Machine-learning estimates, not calculations

{"compound": "hexagonal Pt₂Ge (10-10)/trigonal BiPO₄ (10-10) stack", "method": "ML-predicted r2SCAN+rVV10", "remark": "this method failed a lab check: work of separation", "work per unit area to separate the interface into two free surfaces [J/m2]": 0.8}
{"compound": "hexagonal VB₂ (10-12)/cubic VH₂ (111) stack", "method": "ML-predicted r2SCAN+rVV10", "work per unit area to separate the interface into two free surfaces [J/m2]": 3.2}
{"compound": "Fm-3m PaN(100) on Im-3m W(110)", "method": "ML-predicted r2SCAN+rVV10", "work per unit area to separate the interface into two free surfaces [J/m2]": 3.2}
{"compound": "monoclinic Pd₇Se₂ (10-1)/cubic BaO (100) stack", "method": "ML-predicted r2SCAN+rVV10", "remark": "this method failed a lab check: work of separation", "work per unit area to separate the interface into two free surfaces [J/m2]": 1.2}
{"compound": "C2/c Cu6Sn5(001) on I4/mmm Hf3Te2(001)", "method": "ML-predicted r2SCAN+rVV10", "work per unit area to separate the interface into two free surfaces [J/m2]": 0.6}
{"compound": "tetragonal NbTe₄ (100)/monoclinic Nb₆C₅ (11-1) stack", "method": "ML-predicted r2SCAN+rVV10", "work per unit area to separate the interface into two free surfaces [J/m2]": 2}
{"compound": "rhombohedral RbLaSe₂ (0001)/tetragonal Dy₂O₂Te (103) stack", "method": "ML-predicted r2SCAN+rVV10", "work per unit area to separate the interface into two free surfaces [J/m2]": 0.3}
{"compound": "hexagonal Zr (0001)/cubic Ti₂C (110) stack", "method": "ML-predicted r2SCAN+rVV10", "work per unit area to separate the interface into two free surfaces [J/m2]": 4.3}
{"compound": "hexagonal HfB₂ (11-20)/hexagonal Ti₅Si₃ (10-10) stack", "method": "ML-predicted r2SCAN+rVV10", "work per unit area to separate the interface into two free surfaces [J/m2]": 4.5}
{"compound": "orthorhombic LaInO₃ (110)/hexagonal WSe₂ (0001) stack", "method": "ML-predicted r2SCAN+rVV10", "work per unit area to separate the interface into two free surfaces [J/m2]": 0.4}
{"compound": "Pm-3m Ni3Si(100) on P6/mmm FeSn(20-21)", "method": "ML-predicted r2SCAN+rVV10", "work per unit area to separate the interface into two free surfaces [J/m2]": 3.5}
{"compound": "Fd-3m Bi2Ru2O7(111) on P63/mmc Li3P(0001)", "method": "ML-predicted r2SCAN+rVV10", "remark": "this method failed a lab check: work of separation", "work per unit area to separate the interface into two free surfaces [J/m2]": 1.2}
{"compound": "orthorhombic LaAsTe (001)/cubic SrZrO₃ (100) stack", "method": "ML-predicted r2SCAN+rVV10", "work per unit area to separate the interface into two free surfaces [J/m2]": 1.4}
{"compound": "tetragonal MnIr (110)/cubic Li₂Te (111) stack", "method": "ML-predicted r2SCAN+rVV10", "remark": "this method failed a lab check: work of separation", "work per unit area to separate the interface into two free surfaces [J/m2]": 1.2}
{"compound": "L21 Co₂FeAl (100)/sodalite-type Ca₄Al₆O₁₃ (100) stack", "method": "ML-predicted r2SCAN+rVV10", "remark": "this method failed a lab check: work of separation", "work per unit area to separate the interface into two free surfaces [J/m2]": 1.2}
{"compound": "cubic SiC₂N₄ (110)/cubic Rb₂PtCl₆ (110) stack", "method": "ML-predicted r2SCAN+rVV10", "work per unit area to separate the interface into two free surfaces [J/m2]": 0.5}